Rough figures, taken from calculations and perturbed at random

The Mg_Hf–Ta_Hf complex in ordered Hf₀.₅Zr₀.₅O₂ [No. 7] (modeled as an ordered alloy) was studied in approximate HSE06 (remark: the host may rearrange around Mg_Hf–Ta_Hf(+2); the host may rearrange around Mg_Hf(+1); a lower state of Mg_Hf(+1) may be missing), where its binding energy (positive if they attract) (Fermi level at the host's own trapped hole's level) equals -0.29 eV. Cu on Zn's site next to S on O's site in wurtzite ZnO [P63mc] was studied in approximate HSE06 (remark: Cu_Zn–S_O can rearrange into a lower defect), where its binding energy (positive if they attract) (between neutral defects) equals -0.14 eV. The B_Si–N_C complex in 3C-SiC was studied in approximate HSE06, where its binding energy (positive if they attract) (between neutral defects) equals 2.58 eV. The Ge_Si–Cuᵢ complex in alpha-quartz SiO₂ was studied in approximate HSE06, where its binding energy (positive if they attract) (Ge_Si(0) + Cu_i(+2) → Ge_Si–Cu_i(+2)) equals 0.17 eV. Within approximate HSE06, F on O's site next to interstitial H in HfO2 [Pca21] is found to have a binding energy (positive if they attract) (between neutral defects) of 3.64 eV. Within approximate HSE06, the Va_O–Va_O complex in InGaZnO₄ [No. 10] (modeled as an ordered alloy) is found to have a binding energy (positive if they attract) (between neutral defects) of 0.05 eV. The N_O–Hᵢ complex in MgO was studied in approximate HSE06, where its binding energy (positive if they attract) (N_O(-1) + H_i(+1) → N_O–H_i(0)) equals 2.49 eV. Within approximate HSE06, the Sb_Si–Hᵢ complex in Si is found to have a binding energy (positive if they attract) (between neutral defects) of 1.38 eV. As on Ge's site next to N on O's site in rutile GeO2 [P42/mnm] was studied in approximate HSE06 (remark: As_Ge–N_O(+4) has rearranged away from the named sites; As_Ge–N_O(+4) may not be converged), where its binding energy (positive if they attract) (As_Ge(+1) + N_O(+3) → As_Ge–N_O(+4)) equals -0.38 eV. Ca on Al's site next to La on Al's site in α-Al2O3 [R-3c] was studied in approximate HSE06, where its binding energy (positive if they attract) (between neutral defects) equals 0.31 eV. Within approximate HSE06, Sb on Ge's site next to interstitial H in diamond-cubic Ge [Fd-3m] is found to have a binding energy (positive if they attract) (Fermi level at the valence band's top) of -0.21 eV. As on N's site next to C on Ga's site in wurtzite GaN [P63mc] was studied in approximate HSE06 (remark: As_N–C_Ga(+5) may not be converged; As_N–C_Ga can rearrange into a lower defect), where its binding energy (positive if they attract) (Fermi level at the valence band's top) equals 2.15 eV.